Surrogate-model predictions

## film of tetragonal CoPt(100) on orthorhombic LaGaO3(001)
ML-r²SCAN+rVV10 results
remark: this method failed a lab check: work of separation
work of separation: 2 J/m²

## Pm-3m MgAu(110) on P-4m2 InGaP2(112) [zincblende (110)]
ML-r²SCAN+rVV10 results
remark: this method failed a lab check: work of separation
work of separation: 1.3 J/m²

## I4/m Nb4N5(001) on Pnma Sr3SiO(100)
ML-r²SCAN+rVV10 results
remark: this method failed a lab check: work of separation
work of separation: 1.6 J/m²

## film of tetragonal TiAl3(112) on orthorhombic Rh2O3(010)
ML-r²SCAN+rVV10 results
remark: this method failed a lab check: work of separation
work of separation: 3.9 J/m²

## film of α-Ti3SiC2(0001) on antifluorite Be2C(111)
ML-r²SCAN+rVV10 results
remark: this method failed a lab check: work of separation
work of separation: 4 J/m²

## Pt(111)/WC-ended W2C(110) interface
ML-r²SCAN+rVV10 results
remark: this method has passed no lab check, and failed one on pairs that react
work of separation: 4.6 J/m²

## film of delafossite PtCoO2(01-12) on cubic TiNiSn(110)
ML-r²SCAN+rVV10 results
remark: this method failed a lab check: work of separation
work of separation: 3.5 J/m²

## film of face-centered cubic Rh(100) on cubic LaAlO3(110)
ML-r²SCAN+rVV10 results
remark: this method failed a lab check: work of separation
work of separation: 1.8 J/m²

## film of NaCl-type PaN(111) on cubic PtAl(111)
ML-r²SCAN+rVV10 results
work of separation: 4.4 J/m²

## Fm-3m VN(100) on Pnma Ir3Si4(100)
ML-r²SCAN+rVV10 results
work of separation: 1.8 J/m²

## film of trigonal Sc2C(0001) on tetragonal PrOBr(001)
ML-r²SCAN+rVV10 results
remark: this method failed a lab check: work of separation
work of separation: 0.9 J/m²

## film of CrB-type TaB(010) on rhombohedral PdCoO2(0001)
ML-r²SCAN+rVV10 results
work of separation: 5.8 J/m²